Surrogate-model predictions

1. α-quartz SiO2 (P3221), interstitial K next to interstitial K: ML-HSE06 (remark: shallow levels aren't counted) transition level above valence band (+2/0) 5.05 eV
2. 4H-SiC (P63mc), niobium–chlorine complex (NbSi–ClC): surrogate HSE06 (remark: shallow levels aren't counted) transition level above valence band (+2/+1) 2.27 eV
3. alpha-Al2O3 (R-3c), Ca on Al's site next to interstitial C: ML-estimated HSE06 binding energy (positive if they attract) (Ca_Al(-1) + C_i(-2) → Ca_Al–C_i(-3)) -0.25 eV
4. HfO2 (Pca21), W on Hf's site next to Zr on Hf's site: ML-predicted HSE06 binding energy (positive if they attract) (W_Hf(+2) + Zr_Hf(0) → W_Hf–Zr_Hf(+2)) 0.02 eV
5. Se1 Zn1, Va(Zn)-mediated La(Zn) diffusion, charge state -1: surrogate HSE06 migration barrier 1.89 eV
6. 2H-WS2, oxygen–beryllium complex (O(i)–Be(W)): estimated HSE06 binding energy (positive if they attract) (Be_W(-2) + O_i(0) → Be_W–O_i(-2)) 0.67 eV
7. rutile TiO2 (P42/mnm), Va(O)-mediated Cl(O) diffusion, charge state +1: ML-r2SCAN migration barrier 2.53 eV
8. Hf1 O4 Zr1 (Pc), zirconium–germanium complex (Zr(i)–Ge(Hf)), an ordered alloy: ML-HSE06 binding energy (positive if they attract) (Fermi level at the host's own trapped hole's level) 0.74 eV
9. rutile SnO2 (P42/mnm), interstitial molybdenum (Mo(i)) diffusion, charge state +1: ML-predicted r2SCAN migration barrier 1.28 eV
10. As1 Ga1, tin–fluorine complex (SnGa–FAs): ML-HSE06 binding energy (positive if they attract) (F_As(-2) + Sn_Ga(+1) → F_As–Sn_Ga(-1)) 1.49 eV
11. bixbyite In2O3 (Ia-3), interstitial hydrogen (H(i)) diffusion, charge state -1: surrogate r2SCAN migration barrier 1.36 eV
12. wurtzite ZnO (P6$_3$mc, no. 186), complex formed by a substitutional B impurity at the Zn site and a substitutional Sn impurity at the Zn site: ML-HSE06 binding energy (positive if they attract) (B_Zn(+1) + Sn_Zn(+1) + e⁻ → B_Zn–Sn_Zn(+1)) 0.43 eV